{"formula": "Mg2Pd2Au3", "sg": "C2/m", "case": "(111) surface", "xc": "ML-r2SCAN", "electron work function [eV]": 4.3}
{"formula": "Sr3Zn2In3", "sg": "Cmcm", "case": "(021) facet", "xc": "ML-r2SCAN", "electron work function [eV]": 2.6}
{"formula": "Ta6Zr3N", "sg": "Cmc2_1", "case": "(010) facet", "xc": "ML-r2SCAN", "electron work function [eV]": 3.8}
{"formula": "SrCuGe", "sg": "P6_3/mmc", "case": "(0001) facet", "xc": "ML-r2SCAN", "electron work function [eV]": 1.7}
{"formula": "TiCuZn2", "sg": "F-43m", "case": "(111) facet", "xc": "ML-r2SCAN", "electron work function [eV]": 4.4}
{"formula": "LaSnIr", "sg": "Cmcm", "case": "(131) facet", "xc": "ML-r2SCAN", "electron work function [eV]": 3.5}
{"formula": "RhPd2Au", "sg": "Fm-3m", "case": "(111) facet", "xc": "ML-r2SCAN", "electron work function [eV]": 5.0}
{"formula": "Ba5Sr2Zn3Pb5", "sg": "P-6m2", "case": "(0001) facet", "xc": "ML-r2SCAN", "electron work function [eV]": 1.9}
{"formula": "Zr2Zn2Ag", "sg": "P4/mmm", "case": "(001) surface", "xc": "ML-PBEsol", "electron work function [eV]": 4.3}
{"formula": "CrRu3Al2", "sg": "Cmmm", "case": "(111) surface", "xc": "ML-r2SCAN", "electron work function [eV]": 4.5}
{"formula": "LaCoB4", "sg": "Pbam", "case": "(121) facet", "xc": "ML-r2SCAN", "electron work function [eV]": 3.3}
{"formula": "Ta5SiB2", "sg": "I4/mcm", "case": "(001) facet", "xc": "ML-r2SCAN", "electron work function [eV]": 4.7}
{"formula": "BaLa5Au3", "sg": "Cmcm", "case": "(021) surface", "xc": "ML-r2SCAN", "electron work function [eV]": 2.6}
{"formula": "FeRhB8", "sg": "P2/m", "case": "(111) surface", "xc": "ML-r2SCAN", "electron work function [eV]": 5.0}
{"formula": "BaSr2Ga2", "sg": "Immm", "case": "(100) surface", "xc": "ML-r2SCAN", "electron work function [eV]": 2.4}
{"formula": "YbNi2B2C (ytterbium nickel borocarbide)", "sg": "I4/mmm", "case": "(114) facet", "xc": "ML-r2SCAN", "electron work function [eV]": 3.9}